# Learned estimates of DFT results for possibly hypothetical materials (not simulated directly)

- amorphous As38Si11Te41Se10: ML-HSE06 (remark: a learned potential made the glass) predicted bandgap without tail states 1.62 eV
- Ba₂La₄CuHgO₁₀ [Cmmm]: ML-r²SCAN and HSE06 electronic part of the relative permittivity (εel) 4.32
- monolayer MoTe₂ in contact with AuIn₂(111): ML-r²SCAN+rVV10 with HSE06 band edges (remark: this method failed a lab check) ΦBn 0.53 eV
- Ti₄OI [P2₁/c], (2 1 -1) surface plane: ML-r²SCAN vacuum work function 3.61 eV
- Ta₁₂Mo₁₂Os₅Au₃ [P4/mmm], (1 1 1) surface plane: ML-r²SCAN surface energy per unit area 2.92 J m-2
- ordered BaSb₀.₅As₀.₅ [Cmcm]: ML-r²SCAN+rVV10 ΔEf -1.22 eV/atom
- Ni₅RuPt₅Cu [Pmmm]: ML-r²SCAN free-carrier plasma frequency 4.95 eV
- interface of GaAs with In₀.₅Al₀.₅P, coherently strained to (001)-oriented InAs₀.₅P₀.₅: ML-HSE06 + spin-orbit coupling (remark: this method failed a lab check) valence-band edge of the first layer above that of the second layer 0.69 eV
- Mn2FeTa6O18 [C2/m], (31-1) surface: ML-r²SCAN+U surface energy per unit area 1.07 J m-2
- I4/mmm Nd2O2Te(102) on Cmcm BaPdS2(110), fit 2: ML-r²SCAN+rVV10 with HSE06 band edges (remark: 4f levels left out) valence-band edge of the film above that of the substrate 0.51 eV
- amorphous Si72Mg28 oxynitride with 26% N: ML-r²SCAN+rVV10 (remark: a learned potential made the glass) mass density (ρ) 2.72 g/cm^3
- Sr₂SnSb₂ [Cmc2₁]: ML-r²SCAN and r²SCAN+rVV10 static dielectric constant 19.7
- Sc₃Mn₁₃Cr₂O₂₆ [Pmn2₁], (0 1 0) surface plane: ML-r²SCAN valence band maximum below the vacuum level 4.72 eV
- amorphous Si₁₃.₅Al₁₃.₅Zr₈.₅O₆₄.₄: ML-r²SCAN (remark: a learned potential made the glass) static relative permittivity 8.7
- ordered CdSn₀.₅Si₀.₅P₂ [I-4], substitutional Bi on the P site: an ML model of the study of a defect (r²SCAN, against HSE06's band edges) (remark: further charges may be stable) energy of formation of the defect with the Fermi energy at the gap centre, in the growth limit that favours it 1.35 eV
- monolayer MoTe₂ in contact with RuAl(110): ML-r²SCAN+rVV10 with HSE06 band edges (remark: this method failed a lab check) ΦBn 0.68 eV